{"formula": "Ta₆Al₄GeRh₂C₄", "sg": "C2/m", "xc": "ML-r2SCAN", "interband ε2 (0.75 eV)": 42.4}